Learned estimates of DFT results

Compound; Symmetry; Functional; Direct optical absorption coefficient α at λ = 589 nm [per μm]
Ca2GaRhO6; P2_1/c, No. 14; ML-r2SCAN shifted to the HSE06 gap; 32
Sn3SiO5; P2_1, No. 4; ML-r2SCAN shifted to the HSE06 gap; 0
C5H4NBr; Fdd2, No. 43; ML-r2SCAN+rVV10 shifted to the HSE06 gap; 0
Cs3In2Cl9; R-3c, No. 167; ML-r2SCAN+rVV10 shifted to the HSE06 gap; 0
C8H16N6Se2; P-1, No. 2; ML-r2SCAN+rVV10 shifted to the HSE06 gap; 0
Ca2CdNiAgF12; I422; ML-r2SCAN shifted to the HSE06 gap; 0
KSeH; P2_1/m, No. 11; ML-r2SCAN+rVV10 shifted to the HSE06 gap; 0
Ag2CeS3; C2/m, No. 12; ML-r2SCAN shifted to the HSE06 gap; 27